Surrogate-model predictions

Compound; Method; Remark; Work of separation [J/m²]
hexagonal Ti(10-11)/cubic antiperovskite Sr3BiN(110) stack; estimated r²SCAN+rVV10; this method failed a lab check: work of separation; 1.2
Pm-3m TlBr(110) on Immm K2PtS2(011); estimated r²SCAN+rVV10; -; 0.42
Fm-3m Au(111) on Pm-3m MgPd(110); estimated r²SCAN+rVV10; -; 2.74
orthorhombic Ru2Si(010)/hexagonal ScB2(10-11) stack; estimated r²SCAN+rVV10; -; 4.44
hexagonal TaSi2(10-10)/hexagonal Nd(0001) stack; estimated r²SCAN+rVV10; -; 3.11
film of Mg(0001) on B-terminated TiB2(0001) (aluminium diboride type); estimated r²SCAN+rVV10; this method has passed no lab check, and failed one on pairs that react; 3.72
bixbyite-type Pr2O3(110)/cubic SiGe(110) stack; estimated r²SCAN+rVV10; -; 1.83
TiSi2(010) [Cmcm]/cubic MgTe2(100) stack; estimated r²SCAN+rVV10; this method failed a lab check: work of separation; 1.37
cubic SrHg(100)/tetragonal WSi2(110) stack; estimated r²SCAN+rVV10; -; 2.08
P6/mmm TaB2(10-11) on Fm-3m HfB12(110); estimated r²SCAN+rVV10; -; 3.36
CsCl-type YbPd(111)/full-Heusler Co2FeAl(110) stack; estimated r²SCAN+rVV10; -; 2.82
β-Ta2N(0001)/hexagonal MoSe2(0001) stack; estimated r²SCAN+rVV10; this method failed a lab check: work of separation; 1.63